W3MoHg2Se6S5 [Pmmm, orthorhombic]; ML-r2SCAN+rVV10; Young's modulus of elasticity: 58 GPa
Si4B12O13 [P-3m1, trigonal]; ML-r2SCAN; Young's modulus of elasticity: 99 GPa
GaNaBr4 [P2_1/c, monoclinic]; ML-r2SCAN+rVV10; Young's modulus of elasticity: 15.6 GPa
Li2La3Nd3InBSe13 [P2/c]; ML-r2SCAN; Young's modulus of elasticity: 62 GPa
La4Ta4GeSe12 [C2/m]; ML-r2SCAN; Young's modulus of elasticity: 74 GPa
Ga3SmK3B12S12I [P6_322, hexagonal]; ML-r2SCAN+rVV10; Young's modulus of elasticity: 39.7 GPa
PbUSn2S6 [R3]; ML-r2SCAN+rVV10; Young's modulus of elasticity: 37.1 GPa
Ca3ErH9 [Cm]; ML-r2SCAN; Young's modulus of elasticity: 89 GPa